Surrogate-model predictions

| crystal | method | remark | result |
|---|---|---|---|
| hexagonal Ti3Se4(10-10) on full-Heusler Co2FeSi(111) | ML-predicted r2SCAN+rVV10 | - | work of separation (WoS) 2.47 J m-2 |
| Hf(0001)/FeSi-structured RhSi(110) | ML-predicted r2SCAN+rVV10 | this method has passed no lab check, and failed one on pairs that react | interfacial cleavage energy 3.94 J m-2 |
| P42/mnm MoO2(001) on F-43m NdPdBi(100) | ML-predicted r2SCAN+rVV10 | this method failed a lab check: work of separation | work of separation (WoS) 1.87 J m-2 |
| Mg(0001)/Zr-terminated aluminium diboride-structured ZrB2(0001) | ML-predicted r2SCAN+rVV10 | this method has passed no lab check, and failed one on pairs that react | interfacial cleavage energy 2.39 J m-2 |
| β-Zr2N2S(0001) on cubic PbSe(100) | ML-predicted r2SCAN+rVV10 | - | work of separation (WoS) 0.63 J m-2 |
| hexagonal Ti2AlC(0001) on rhombohedral MgCN2(11-20) | ML-predicted r2SCAN+rVV10 | this method failed a lab check: work of separation | work of separation (WoS) 2.16 J m-2 |
| tetragonal CuInSe2(101) on inverse perovskite K3AuO(110) | ML-predicted r2SCAN+rVV10 | - | work of separation (WoS) 0.45 J m-2 |
| α-Ga(111) on monoclinic Te2O5(10-1) | ML-predicted r2SCAN+rVV10 | this method failed a lab check: work of separation | work of separation (WoS) 1.95 J m-2 |
| Al(001) on HfO2(001) (tetragonal zirconia structure) | ML-predicted r2SCAN+rVV10 | this method failed a lab check: a work of adhesion's change between two substrates | interfacial cleavage energy 1.13 J m-2 |
| tetragonal Ta2Ni(110) on tetragonal Ba2SnO4(001) | ML-predicted r2SCAN+rVV10 | this method failed a lab check: work of separation | work of separation (WoS) 2.04 J m-2 |
| orthorhombic BaPd(010) on cubic CoSi2(110) | ML-predicted r2SCAN+rVV10 | - | work of separation (WoS) 1.57 J m-2 |
| tetragonal Sn(101) on tetragonal Th2N2Te(103) | ML-predicted r2SCAN+rVV10 | this method failed a lab check: work of separation | work of separation (WoS) 0.86 J m-2 |
| P63/mmc TaS2(0001) on I4/mcm Co2B(110) | ML-predicted r2SCAN+rVV10 | - | work of separation (WoS) 2.24 J m-2 |
| A15 Nb3Au(100) on WC-type ZrTe(10-11) | ML-predicted r2SCAN+rVV10 | - | work of separation (WoS) 3.15 J m-2 |
| 3C-Ag(100) on rhombohedral NaErS2(10-14) | ML-predicted r2SCAN+rVV10 | this method failed a lab check: work of separation | work of separation (WoS) 0.86 J m-2 |
| P-6m2 WC(11-20) on Fm-3m PbSe(110) | ML-predicted r2SCAN+rVV10 | this method failed a lab check: work of separation | work of separation (WoS) 1.8 J m-2 |
| Pnnm OsP2(101) on Pnma CuSbS2(001) | ML-predicted r2SCAN+rVV10 | - | work of separation (WoS) 1.16 J m-2 |
| P-3m1 Sb2Te(0001) on R-3m Ba3P2O8(0001) | ML-predicted r2SCAN+rVV10 | this method failed a lab check: work of separation | work of separation (WoS) 0.22 J m-2 |
| hexagonal Ta2AlC(0001) on t-HfO2(101) | ML-predicted r2SCAN+rVV10 | this method failed a lab check: work of separation | work of separation (WoS) 2.23 J m-2 |
| face-centered cubic Pt(100) on cubic BaMoO3(110) | ML-predicted r2SCAN+rVV10 | - | work of separation (WoS) 2.09 J m-2 |
| hexagonal Be(10-11) on orthorhombic Cr3C2(001) | ML-predicted r2SCAN+rVV10 | - | work of separation (WoS) 4.13 J m-2 |
| Ta(110)/rock salt-structured HfN(001) | ML-predicted r2SCAN+rVV10 | this method has passed no lab check, and failed one on pairs that react | interfacial cleavage energy 3.58 J m-2 |
| tetragonal AlGaAs2(100) [zincblende (110)] on orthorhombic perovskite YScO3(100) | ML-predicted r2SCAN+rVV10 | - | work of separation (WoS) 1.91 J m-2 |
| hexagonal NiAs(10-10) on rhombohedral ZnTiO3(10-14) | ML-predicted r2SCAN+rVV10 | this method failed a lab check: work of separation | work of separation (WoS) 0.53 J m-2 |
| orthorhombic LaOS(110) on cubic Xe(100) | ML-predicted r2SCAN+rVV10 | - | work of separation (WoS) 0.17 J m-2 |
| Fm-3m BaF2(110) on Cmc21 K2S3(010) | ML-predicted r2SCAN+rVV10 | - | work of separation (WoS) 0.46 J m-2 |
| orthorhombic LaRh(010) on orthorhombic SrCaSi(001) | ML-predicted r2SCAN+rVV10 | this method failed a lab check: work of separation | work of separation (WoS) 1.2 J m-2 |
| K(110)/SiO2(110) (rutile type) | ML-predicted r2SCAN+rVV10 | this method failed a lab check: a work of adhesion's change between two substrates | interfacial cleavage energy 0.89 J m-2 |
| tetragonal Ti4O5(101) on tetragonal HfSiS(001) | ML-predicted r2SCAN+rVV10 | - | work of separation (WoS) 1.69 J m-2 |
| GdFeO3-type SrRuO3(100) on tetragonal TiAl(001) | ML-predicted r2SCAN+rVV10 | - | work of separation (WoS) 4.29 J m-2 |
| Pm-3m Ti3AlN(110) on P63/mmc Cd(0001) | ML-predicted r2SCAN+rVV10 | - | work of separation (WoS) 2.61 J m-2 |
| hexagonal Cr2AlC(10-10) on trigonal MgI2(0001) | ML-predicted r2SCAN+rVV10 | this method failed a lab check: work of separation | work of separation (WoS) 0.23 J m-2 |